## C10H8O2 [#4]
ML-r²SCAN+rVV10 and r²SCAN results
highest polar longitudinal frequency: 3323 cm-1

## Ag2Ga2Se3S [#5]
ML-r²SCAN and r²SCAN+rVV10 results
highest polar longitudinal frequency: 355 cm-1

## C6H10INO2 [#2]
ML-r²SCAN and r²SCAN+rVV10 results
highest polar longitudinal frequency: 3264 cm-1

## Sr5P3F [#140]
ML-r²SCAN and r²SCAN+rVV10 results
highest polar longitudinal frequency: 340 cm-1

## MgSnTe3S6N8 [#12]
ML-r²SCAN and r²SCAN+rVV10 results
highest polar longitudinal frequency: 1352 cm-1

## NaAlSe2 [#166]
ML-r²SCAN and r²SCAN+rVV10 results
highest polar longitudinal frequency: 353 cm-1

## RaBPO5 [#152]
ML-r2SCAN meta-GGA results
highest polar longitudinal frequency: 1249 cm-1

## Cu3MgBr8 [P1]
ML-PBEsol+U results
highest polar longitudinal frequency: 311 cm-1

## SrAlGa3O7 [Cmme]
ML-r2SCAN meta-GGA results
highest polar longitudinal frequency: 901 cm-1

## Rb2HfAt6 [#225]
ML-r²SCAN+rVV10 and r²SCAN results
highest polar longitudinal frequency: 163 cm-1

## NaTl3Mo2O8 [P63mc]
ML-r2SCAN meta-GGA results
highest polar longitudinal frequency: 914 cm-1

## BaV2O2F8 [#2]
ML-r²SCAN+rVV10 and r²SCAN results
highest polar longitudinal frequency: 1113 cm-1